Approximate values from a learned model for known or invented materials:

ML-r2SCAN+rVV10 run on Ti-ended Ti₅Si₃(0001) (Mn5Si3 structure)–Au(001) interface (remark: this method failed a lab check) finished: interfacial work of separation = 3.50 J/m2
ML-r2SCAN+rVV10 run on RuAl(110) on YSi(111) (CrB structure) (remark: this method failed a lab check) finished: interfacial work of separation = 3.10 J/m2